Values estimated by a neural network

Crystal; Symmetry; Functional; Lowest plasma frequency [eV]
barium indium tin germanide Ba3In6Sn2Ge4; P2/m; ML-r²SCAN; 1.55
intermetallic Zn11Rh4Al9; I4mm; ML-r²SCAN; 2.62
BaZr6Sc5Al3Co; P2; ML-r²SCAN; 1.27
BaLaZr2Ge4Ir2; R3m; ML-r²SCAN; 1.55
copper tin sulfide Cu4SnS10; R3m; ML-r²SCAN; 2.05
europium cobalt phosphide Eu2Co12P7; P-6; ML-r²SCAN; 1.03
intermetallic HfNi15Nb4; P4/mmm; ML-r²SCAN; 2.04
Sc6Ge2PSe3; C2/m; ML-r²SCAN; 2.93
Zr5VCuB4C2; Cmcm; ML-r²SCAN; 1.62
intermetallic NbFe2Rh3; Cmmm; ML-r²SCAN; 3.23
Ba8Ti3NbIn2Pd12; P-1; ML-r²SCAN; 1.23
intermetallic BaSrGa3; Cmcm; ML-r²SCAN; 1.49
chromium sulfide Cr5S2; C2/c; ML-r²SCAN; 1.00
intermetallic Sc4Cu2AgAl; P-3m1; ML-r²SCAN; 3.36
strontium cobalt antimonide SrCoSb; P21/c; ML-r2SCAN+rVV10; 0.61
Sr2Zn3AlSi4; P-4m2; ML-r²SCAN; 1.03